Within ML-DFT (r2SCAN), cubic AuAsS [P213] is found to have an electron density of states mass of 1.61 m_e.
Within ML-DFT (r2SCAN), monoclinic KTaO(P2O7) [P21/c] is found to have an electron density of states mass of 8.8 m_e.
orthorhombic GaInP2S8 [P222] was studied in ML-r²SCAN+rVV10, where its electron density of states mass equals 6.2 m_e.
Within ML-DFT (r2SCAN), cubic SrCa2Mg16O19 [Fm-3m] is found to have an electron density of states mass of 0.37 m_e.